Machine-learning estimates, not calculations

Formula	Functional	Remark	Result
pyrochlore Bi2Ir2O7 (111) on trigonal HfSe2 (0001)	ML-estimated r²SCAN+rVV10	this method failed a lab check: work of separation	work of separation (WoS) 0.94 J/m²
Sc (0001)/MnP-structured NiGe (011) interface	ML-estimated r²SCAN+rVV10	this method has passed no lab check, and failed one on pairs that react	interfacial cleavage energy 3.73 J/m²